# ML estimates for materials that may not exist

ML-r2SCAN predicts that amorphous Fe0.5Co0.22P0.21Al0.07 (remark: a learned potential made the glass) has a formation energy of -0.17 eV per atom.

ML-r2SCAN gives amorphous Cu0.44Si0.29W0.27 (remark: a learned potential made the glass) a formation energy of 0.11 eV per atom.

ML-r2SCAN+rVV10 predicts that amorphous SiCNH (atomic ratio Si:C:N:H = 22:9:10:59, ρ = 2.240 g/cm³) (remark: a learned potential made the glass) has a formation energy of -0.14 eV per atom.

ML-r2SCAN gives amorphous Co0.38Fe0.32Ta0.17Cr0.13 (remark: a learned potential made the glass) a formation energy of 0.14 eV per atom.

ML-r2SCAN+rVV10 gives amorphous Ge34Al18Se48 (remark: a learned potential made the glass) a formation energy of -0.43 eV per atom.

ML-r2SCAN+rVV10 predicts that amorphous Si52B48 oxynitride with 39% N (remark: a learned potential made the glass) has a formation energy of -1.99 eV per atom.

ML-r2SCAN+rVV10 predicts that amorphous aluminum silicon hafnium oxynitride (Al0.76Si0.14Hf0.1O1.119N0.334) (remark: a learned potential made the glass) has a formation energy of -2.76 eV per atom.

ML-r2SCAN+rVV10 gives amorphous Zn60Al31Ga9 oxide (remark: a learned potential made the glass) a formation energy of -2.17 eV per atom.